formula & symmetry & case & functional & remark & result \\
\hline
LiGeBO4 & I-4 & point defect Ni_O, in the growth that favours it most & ML-r²SCAN with HSE06 band edges & further charges may be stable & formation energy with Fermi level at valence band top (charge -1) 8.2 eV \\
ZnCuSb2 & I-42d & - & ML-r²SCAN+rVV10 & - & resistivity times mean free path along worst axis 15 ×10⁻¹⁶ Ω m² \\
GeCl2 & P42/mnm & - & ML-hybrid DFT (HSE06) & - & predicted least direct gap 3.1 eV \\
MnMg3S4 & P2/c & - & ML-DFT (r2SCAN) & - & refractive index 2.3 \\